Output of a DFT surrogate for known or invented materials (not calculations)

ML-HSE06 gives the point defect Li<sub>Ca</sub> in calcium orthosilicate (Pnma, #62) (remark: further charges may be stable) a trap level E<sub>t</sub> − E<sub>v</sub> (+/0) of 0.18 eV.
ML-r2SCAN+rVV10 gives Pm-3n V3Ge(110) on Fd-3m LaMg2(111) (remark: this method failed a lab check) a work of separation of 2.89 J/m2.
ML-r2SCAN+rVV10 gives melt-quenched amorphous Ge<sub>45</sub>Sb<sub>38</sub>Te<sub>17</sub> (remark: a learned potential made the glass) a formation energy of 0.13 eV atom⁻¹.
ML-r2SCAN predicts that Sr<sub>9</sub>PtAu<sub>8</sub>Sn<sub>5</sub>Ge<sub>4</sub> (I-4m2, #119) has a formation energy from the elements of -0.76 eV atom⁻¹.